Estimates, from a fitted model

For each compound: ML-estimated formation enthalpy [eV/atom]; ML-estimated coefficient of thermal conductivity [W m⁻¹ K⁻¹]; ML-estimated linear thermal expansivity [10⁻⁶ K⁻¹]; ML-estimated bulk modulus [GPa]
K2RbErCl6: -2.44 1.02 31 16.9
LuV2: 0.00 10.5 8.0 92
Cd2Tl: 0.01 39.8 32 41.5
SeSiSr3: -1.13 0.90 15 36.5
Na3O4V: -2.31 2.62 24 47.4
Cd6Gd2Mg3S12: -1.31 1.29 10 64
Ga3Pr: -0.61 22.1 17 69
Bi2Zn3: -0.02 1.81 17 46.4